Surrogate-model predictions

When As on N's site next to a vacancy of N in wurtzite AlN (P63mc) is calculated with ML-estimated HSE06 (remark: shallow levels aren't counted), the (0/+1) CTL above the VBM is 3.91 eV. When the Cl–Si complex (Cl_i–Si_C) in diamond (carbon) is calculated with ML-predicted HSE06 (remark: shallow levels aren't counted), the (-1/0) CTL above the VBM is 4.19 eV. We ran surrogate HSE06 on the Ta–As complex (Ta_Ga–As_Ga) in cubic gallium(III) arsenide (remark: shallow levels aren't counted) and found that its (+1/+2) CTL above the VBM is 0.64 eV. When the In–As complex (In_C–As_Si) in 4H-silicon carbide is calculated with ML-predicted HSE06 (remark: shallow levels aren't counted), the (0/+1) CTL above the VBM is 1.08 eV. We ran surrogate HSE06 on the Ga–Cr complex (Ga_i–Cr_i) in wurtzite gallium(III) nitride (P63mc, hexagonal) (remark: shallow levels aren't counted) and found that its (+4/+5) CTL above the VBM is 0.62 eV. When the N–Zr complex (N_i–Zr_Si) in quartz (silicon dioxide) (P3221, trigonal) is calculated with ML-HSE06 (remark: shallow levels aren't counted), the (0/+1) CTL above the VBM is 2.68 eV. We ran surrogate HSE06 on the Te–P complex (Te_Ge–P_Ge) in diamond-cubic germanium (Fd-3m, cubic) (remark: shallow levels aren't counted) and found that its (+1/+2) CTL above the VBM is 0.15 eV. When a pair made of an interstitial vanadium atom and S incorporated on the O sublattice in monoclinic hafnia (P21/c, monoclinic) is calculated with surrogate HSE06 (remark: shallow levels aren't counted), the (-1/0) CTL above the VBM is 4.76 eV.